# Properties predicted by machine learning for materials that may not exist (not calculations)

We ran ML-r2SCAN on Ta$_2$PtNi in P4/mbm and found that its T$_{lum}$ (film thickness 10 nm) is 18.8 %.